Machine-learning estimates, not calculations

AlTi4N3(0001) on GaTe(20-1)
functional: estimated r2SCAN+rVV10
remark: this method failed a lab check: work of separation
ideal work of separation: 1.95 J/m2

Ta(110) on FeNi3(100)
functional: estimated r2SCAN+rVV10
ideal work of separation: 5.35 J/m2